At the ML-r²SCAN with HSE06 band edges level, the YGe–3C-SiC (001) interface (remark: this method failed a lab check) shows a φBn of 0.50 eV.
According to ML-r²SCAN with HSE06 band edges, ScPd2Ga on β-Ga2O3(-201) (remark: this method failed a lab check) has a φBn of -0.16 eV.
According to ML-r²SCAN with HSE06 band edges, the SrGe–AlN (10-10) interface (remark: this method failed a lab check) has a φBn of 2.22 eV.
According to ML-r²SCAN with HSE06 band edges, the YAg–SiGe (001) interface (remark: this method failed a lab check) has a φBn of 0.27 eV.
At the ML-r²SCAN with HSE06 band edges level, the ScNi2–c-BN (001) interface (remark: this method failed a lab check) shows a φBn of 3.60 eV.
According to ML-r²SCAN with HSE06 band edges, the ZrZn2–AlGaN2 (000-1) interface (remark: this method failed a lab check) has a φBn of 1.84 eV.
According to ML-r²SCAN with HSE06 band edges, the LaRh3–GaN (000-1) interface (remark: this method failed a lab check) has a φBn of 1.53 eV.
According to ML-r²SCAN with HSE06 band edges, the YPt3–O-terminated diamond (110) interface (remark: this method failed a lab check) has a φBn of 3.47 eV.
According to ML-r²SCAN with HSE06 band edges, the LaGa2–AlP (001) interface (remark: this method failed a lab check) has a φBn of 0.39 eV.
At the ML-r²SCAN with HSE06 band edges level, Pt2Ga3 on Si(111), with segregated W (remark: this method failed a lab check) shows a φBn of 0.65 eV.
According to ML-r²SCAN with HSE06 band edges, the V2Ga5–AlGaN2 (10-10) interface (remark: this method failed a lab check) has a φBn of 1.66 eV.
According to ML-r²SCAN with HSE06 band edges, the ScPd2Ga–c-BN (001) interface (remark: this method failed a lab check) has a φBn of 3.11 eV.